Task: estimate the ML-r2SCAN result for a SrCa(O2)(OH)2(001) slab [P2/m].
Answer: E_vac − E_VBM 3.89 eV

Q: What does ML-RPBE give for a V2TeO6(110) slab [P4_2/mnm]?
A: The hydrogen adsorption energy calculated with the RPBE functional is -1.03 eV.

Q: What does an ML model of a dielectric-dependent hybrid with spin–orbit coupling give for BaxPb1−xZrO3 (x = 0.5)/SrZrO3, coherently strained to (001)-oriented Ba0.5Sr0.5Hf0.75Sn0.25O3 (remark: this method failed a lab check)?
A: The Ev(first layer) - Ev(second layer) is 0.96 eV.

Q: What does ML-DD-RSH-CAM give for Al on Zn's site in Ca5ZnO6 [C2/m] (remark: further charges may be stable)?
A: The donor level (+1/0) above Ev is 5.74 eV.